ML-r2SCAN meta-GGA gives Ag3Sn2In3B6 in I-43m an optical dielectric constant of 19.5.
an ML model of a learned potential gives a-Ga–Ge–S (10 at.% Ga, 18 at.% Ge and 72 at.% S) a volumetric mass density of 2.52 g/cc.